Compound  Symmetry  Case  Theory  Remark  Result
AgIrS2  R-3m, No. 166  -  ML-DFT (r2SCAN)  -  formation energy -0.4 eV atom⁻¹
TiAl(101)/TiSi(110)  -  -  ML-r²SCAN+rVV10  this method failed a lab check  ideal work of separation 3.0 J/m²
Al2Li3O6V  C2/m, No. 12  -  ML-r²SCAN+U  without LO-TO splitting  highest Γ-point phonon frequency 712 cm-1
C15H14BrNO4  P1, No. 1  -  ML-r²SCAN+rVV10  -  effective mass of electrons 8 m0
Li2O3Pt  Fddd, No. 70  Pt vacancy diffusion, ion charge: 2, path: the easiest  ML-r²SCAN on a learned potential's paths  -  activation energy for migration 2.1 eV
C23H45N3O3  P1, No. 1  P_N  ML-r²SCAN with HSE06 band edges  further charges may be stable  E(0/+) - E_VBM 1.4 eV
PdBi2 on ZnO(10-10)  -  -  ML-r²SCAN with HSE06 band edges  this method failed a lab check  barrier height ΦBn 0.0 eV
amorphous P83Al17 oxynitride with 42% N  -  -  ML-r²SCAN+rVV10  a learned potential made the glass  mass per unit volume 2.8 g cm⁻³
AlN3SiSn  Fddd, No. 70  -  ML-r²SCAN+rVV10  -  formation energy -0.9 eV atom⁻¹
Pnma Ca2GeO4(100) on I-42d CuAlS2(101)  -  -  ML-r²SCAN+rVV10  this method failed a lab check  ideal work of separation 1.1 J/m²
C10H10Br4Cl2Bi2O2U  P-1, No. 2  -  ML-r²SCAN+rVV10  -  mh 9 m0
Ge-Nb-O glass (cation ratio Ge:Nb = 75:25)  -  -  ML-r²SCAN+rVV10  a learned potential made the glass  energy of formation ΔEf -2.0 eV atom⁻¹
Li-doped W at 850 K  -  -  ML-DFT (r2SCAN)  -  free energy change per solute atom on segregation from the bulk to grain boundaries -0.8 eV
Ba3GdIrO6  R-3c, No. 167  -  ML-r²SCAN+rVV10  -  estimated band-gap energy 2.2 eV
Ca3PbPd2Si2Zr  Cmcm, No. 63  -  ML-hybrid DFT (HSE06)  -  estimated band-gap energy 0.0 eV
As4CdHgSn4  Pmmn, No. 59  -  ML-r²SCAN+rVV10  -  Drude plasma energy ħΩ_p 2.4 eV
F8Rb6Zn  I4/mmm, No. 139  -  ML-DFT (r2SCAN)  -  effective mass of electrons 0.6 m0
Pnma Ni3B(001) on P42/mnm TiO2(100), fit 2  -  -  ML-r²SCAN+rVV10 with HSE06 band edges  this method failed a lab check  barrier height ΦBn 0.5 eV
Pb2CrYO6  P1  -  ML-hybrid DFT (HSE06)  -  high-frequency dielectric constant 5.8
Cu14Dy14RuSi3Sn7  Cmmm, No. 65  -  ML-DFT (PBEsol)  -  electrical resistivity at 300 K 61 uOhm cm
Bi2SiO5  C2/c  -  ML-hybrid DFT (HSE06)  -  estimated band-gap energy 4.1 eV
GaNOZn  Pca2_1, No. 29  As_N  ML-r²SCAN with HSE06 band edges  further charges may be stable  E(0/+) - E_VBM 0.8 eV
C5H5N5O  P21/c  interstitial C  ML-hybrid DFT (HSE06)  further charges may be stable  E(0/+) - E_VBM 1.6 eV
Cs2HgSn  Cmcm, No. 63  -  ML-hybrid DFT (HSE06)  -  estimated band-gap energy 0.6 eV